Q: What does ML-r²SCAN+rVV10 give for CaCl2FH3O (space group P-3m1)?
A: The compression modulus is 23.8 GPa.

Task: estimate the ML-DFT (r2SCAN) result for Cd4Tb (space group Imma).
Answer: compression modulus 62 GPa

Task: estimate the ML-DFT (r2SCAN) result for Cu3S4Te (space group Pmn2_1).
Answer: compression modulus 70 GPa

Task: estimate the ML-r²SCAN+rVV10 result for Sc3Si27Tl2 (space group P6_3/mmc).
Answer: compression modulus 85 GPa

Q: What does ML-DFT (r2SCAN) give for Zr6Ir3Se7S6 (space group C2/m)?
A: The compression modulus is 72 GPa.

Q: What does ML-DFT (r2SCAN) give for ThRe2In10 (space group Cmcm)?
A: The compression modulus is 87 GPa.

Task: estimate the ML-DFT (r2SCAN) result for AuCaIn4 (space group Cmmm).
Answer: compression modulus 54 GPa

Task: estimate the ML-r²SCAN+rVV10 result for InSe6Sn3 (space group P6_3/mmc).
Answer: compression modulus 32.7 GPa

Q: What does ML-DFT (r2SCAN) give for FeRhAg (space group F-43m)?
A: The compression modulus is 158 GPa.

Q: What does ML-DFT (r2SCAN) give for LiP12Rh4 (space group Im-3)?
A: The compression modulus is 155 GPa.

Q: What does ML-r²SCAN+rVV10 give for Ir2MgOsSi4 (space group P-1)?
A: The compression modulus is 198 GPa.

Task: estimate the ML-r²SCAN+rVV10 result for O6SnTi2 (space group Pbcn).
Answer: compression modulus 213 GPa

Q: What does ML-DFT (r2SCAN) give for CsIr12O38Sr7 (space group R3)?
A: The compression modulus is 98 GPa.

Q: What does ML-DFT (r2SCAN) give for Ba5OSe4 (space group I4)?
A: The compression modulus is 38.0 GPa.

Q: What does ML-r²SCAN+rVV10 give for Sr2Ni3O8 (space group C2/m)?
A: The compression modulus is 145 GPa.

Task: estimate the ML-DFT (r2SCAN) result for Ca2Cu3Rh (space group R-3m).
Answer: compression modulus 90 GPa

Q: What does ML-DFT (r2SCAN) give for IrNiSb4 (space group P2/m)?
A: The compression modulus is 109 GPa.

Q: What does ML-DFT (r2SCAN) give for B4BaMg4O21Si4Sr2 (space group Pmn2_1)?
A: The compression modulus is 120 GPa.

Q: What does ML-DFT (r2SCAN) give for Ba2O6ThZr (space group C2/m)?
A: The compression modulus is 137 GPa.

Task: estimate the ML-r²SCAN+U result for Ba4O16P3V3 (space group Pba2).
Answer: compression modulus 81 GPa

Q: What does ML-DFT (r2SCAN) give for BeGa2N4Si (space group Pc)?
A: The compression modulus is 217 GPa.

Q: What does ML-DFT (r2SCAN) give for Fe6Ge5 (space group C2/m)?
A: The compression modulus is 127 GPa.

Task: estimate the ML-DFT (r2SCAN) result for MgNi2Zr (space group P4/mmm).
Answer: compression modulus 114 GPa

Task: estimate the ML-DFT (r2SCAN) result for Mn2Pt8Ti (space group C2/m).
Answer: compression modulus 220 GPa

Q: What does ML-r²SCAN+rVV10 give for BrHMgO (space group I-42m)?
A: The compression modulus is 29.2 GPa.

Q: What does ML-DFT (r2SCAN) give for Ni4Ta2O9 (space group Pbcn)?
A: The compression modulus is 185 GPa.

Q: What does ML-DFT (r2SCAN) give for IrNb2Pt2 (space group Immm)?
A: The compression modulus is 269 GPa.

Q: What does ML-DFT (r2SCAN) give for Rh4Y3Zn (space group P4_2/mbc)?
A: The compression modulus is 127 GPa.

Task: estimate the ML-r²SCAN+rVV10 result for Ag2MgSe4Ti (space group I-4).
Answer: compression modulus 55 GPa

Q: What does ML-DFT (r2SCAN) give for Ba24Sr7MnO32 (space group R3m)?
A: The compression modulus is 72 GPa.

Q: What does ML-DFT (r2SCAN) give for Sr2Zr2AlRh (space group R3m)?
A: The compression modulus is 37.9 GPa.

Task: estimate the ML-DFT (r2SCAN) result for Cr3Nb (space group R-3m).
Answer: compression modulus 170 GPa